Please note that all values here are machine-learned estimates of the indicated method's results, not actual calculations or measurements. Some random noise has been added.

Modelling the molybdenum interstitial bound to a cluster of three Mg substituted next to a vacancy in α-germanium with estimated HSE06 hybrid DFT, one finds that the trap binding energy (last interstitial only, all species neutral, positive if trapped) is 2.78 eV.
Estimated relaxed separation work (lower of the values for leaving the impurity on the film or on the substrate) for gold (001) in contact with Al-terminated Nb2AlC (0001) (211 MAX structure) across an interface containing an amount of silicon equivalent to 0.67 ML (remark: not checked against measurements) (estimated r2SCAN meta-GGA): 1.9 J/m2.
Using estimated r2SCAN meta-GGA, we find that the segregation energy (negative when the best interface site is more stable than a site inside the semiconductor) for the osmium/silicon (100) heterointerface hosting one iron atom in an interstitial position (remark: an idealized interface) is -2.2 eV.
In this work, the binding energy (positive if they attract) (between neutral defects) for interstitial Au next to interstitial Ta in α-Al2O3 (R-3c) at the estimated HSE06 hybrid DFT level is about 3.4 eV.
If estimated HSE06 hybrid DFT is used for a Cl_i-Hf_i pair in diamond-cubic germanium (Fd-3m, #227), the resulting E_bind for neutral pair from neutral constituents (positive = bound) is 0.6 eV.
The estimated r2SCAN meta-GGA functional places the relaxed separation energy per unit area for copper (111) on B-terminated rhenium diboride (0001) (rhenium diboride structure) with an amount of chlorine equivalent to 0.56 ML where the two meet (remark: not checked against measurements) at 0.7 J/m2.
Going by estimated r2SCAN meta-GGA, the interfacial work of separation (both surfaces relaxed, impurity retained by the one that binds it more strongly) for the platinum (111)/silica (101) (α-cristobalite structure) stack with oxygen at 0.33 monolayer coverage between the layers (remark: not checked against measurements) should be 0.0 J/m2.
For a system consisting of phosphorus at a site normally held by Si at the interface between iridium oxide (rutile type) and SiGe (100) (remark: an idealized interface), the estimated r2SCAN meta-GGA dopant segregation energy is about -1.00 eV.
Within estimated r2SCAN meta-GGA, the separation energy per unit area (after relaxation, impurity kept on the side that minimizes the energy) for rhodium (001) deposited over hydrogen at 2/3 monolayer coverage on silica (0001) (quartz structure) (remark: not checked against measurements) comes to 0.12 J/m2.
For a system consisting of Na_i-Nb_i in TeZn, the estimated HSE06 hybrid DFT binding energy (positive if they attract) (between neutral defects) is about 0.6 eV.
For the tellurium–palladium complex (Te_O–Pd_i) in rutile TiO2 (P4_2/mnm), the complex binding energy (> 0 is attractive) for neutral defects expected from estimated HSE06 hybrid DFT is -0.50 eV.
